Pd-ended PdCoO2 (0001) (delafossite structure) covered by Ta (110) / ML-r2SCAN+rVV10 (remark: this method failed a lab check) / work of separation 6.04 J/m²
cubic Ni2PtMg3 (Fd-3m, cubic), neutral Ni vacancy defect, Ni-rich / ML-r²SCAN / formation energy 0.85 eV
amorphous Si0.52H0.48 (mass density 1.802 g cm⁻³) / ML-r2SCAN+rVV10 (remark: a learned potential made the glass) / Young's modulus 48.6 GPa
Tm3In6Te4S8Br3 (P4/mmm), (102) surface, from the bulk band edges / ML-HSE06 (remark: 4f levels left out) / ionization potential 6.19 eV
monoclinic C14H22(100) slab (P21/c, monoclinic) / ML-r2SCAN+rVV10 / ionization potential 4.90 eV
Ce2CrGa2Os7 (Amm2) / ML-r²SCAN / bulk modulus 212 GPa
amorphous B2O3-ZrO2-HfO2-ZnO (28.9 mol% HfO2, 25.4 mol% ZnO and 15.6 mol% B2O3, balance ZrO2) / ML-r2SCAN+rVV10 (remark: a learned potential made the glass) / density 5.97 g/cm³
amorphous Ti0.57Zr0.43O2 / ML-r2SCAN with HSE06's shift (remark: a learned potential made the glass; this method failed a lab check) / estimated Tauc gap 4.17 eV
rhombohedral Tb5Li3Te8 (R-3m, rhombohedral) / ML-HSE06 (remark: 4f levels left out) / estimated band gap 0.00 eV
junction between InP and In0.3125Al0.375Ga0.3125As on a (001) GaSb substrate / ML-HSE06+SOC (remark: this method failed a lab check) / hole barrier from the first layer into the second -0.30 eV
TlS (P63/mmc), (0001) surface, from the bulk band edges / ML-HSE06 / ionization potential 4.81 eV
Y6ScCa5 (Immm) / ML-r²SCAN / plasma frequency 1.72 eV